Machine-learning estimates, not calculations

[ML-predicted r2SCAN+rVV10] rhombohedral Pt2Te3(0001)/orthorhombic Mo2C(101) interface: interface separation energy = 2.02 J/m²
[ML-predicted r2SCAN+rVV10] hexagonal TaB2(10-11)/hexagonal Ru(0001) interface: interface separation energy = 4.21 J/m²
[ML-predicted r2SCAN+rVV10] P63/mmc La(0001) on Pm-3m LaSn3(100): interface separation energy = 2.35 J/m²
[ML-predicted r2SCAN+rVV10] hexagonal Nb2AlC(0001)/rhombohedral AgScO2(0001) interface (remark: this method failed a lab check: work of separation): interface separation energy = 2.46 J/m²